Estimated by a model fitted to DFT

| formula | symmetry | case | theory | remark | result |
|---|---|---|---|---|---|
| zinc-blende BAs | - | Ni in interstitial configuration in the +1 charge state | ML-r2SCAN | - | migration barrier 1.14 eV |
| germanium | - | interstitial Ta atom in charge state +3 | estimated HSE06 | - | hopping barrier for long-range diffusion 1.59 eV |
| hexagonal La2O3 | - | P on interstitial sites [+3] | ML-r2SCAN | - | migration enthalpy 1.92 eV |
| cubic In2O3 | - | Ca on In's site next to interstitial F | estimated HSE06 | - | charge-neutral pair binding energy 0.84 eV |
| rutile GeO2 | - | one O atom in place of a host Ge atom next to Zn occupying one Ge site | estimated HSE06 | - | fixed-charge binding energy (q = +1) 1.87 eV |
| In0.5Ga0.5As, with In and Ga in alternate (001) planes (the real alloy is mostly random) | - | beryllium in place of one gallium atom paired with interstitial manganese | surrogate HSE06 | - | binding energy (Fermi level at the conduction band's bottom) 0.51 eV |
| LaAlO3 | R-3c | Ta interstitial in the +3 charge state, rhombohedral | ML-estimated r2SCAN | - | migration barrier 2.12 eV |
| 4H-SiC | - | fluorine substituting for silicon paired with magnesium at a silicon site | ML-estimated HSE06 | - | complex binding energy for total charge +2 1.93 eV |
| wurtzite GaN | P63mc | Fe on Ga's site next to Hf on Ga's site | estimated HSE06 | shallow levels aren't counted | transition level for +1/0 relative to the VBM 2.14 eV |
| wurtzite AlN | - | As_N-Mn_i complex | ML-HSE06 | - | binding energy at E_F = the valence band's top -1.34 eV |
| θ-Al2O3 | - | complex of magnesium in place of one aluminum atom and a K_i interstitial | surrogate HSE06 | - | binding energy (positive if they attract) (Fermi level at the conduction band's bottom) 0.47 eV |
| zinc-blende GaSb | - | Si_Sb-C_i complex | ML-estimated HSE06 | shallow levels aren't counted | E_C − ε(+1/-1) 0.43 eV |